Output of a DFT surrogate for materials that may not exist (not first-principles results).

Crystal  Theory  Remark  Young modulus [GPa]
Zr₅₀P₂₄Ir₂₃Si₃ amorphous alloy  ML-r2SCAN  a learned potential made the glass; the modulus is about 15% above a fully relaxed glass's  132
amorphous Ge12In3Se85  ML-r²SCAN+rVV10  a learned potential made the glass  13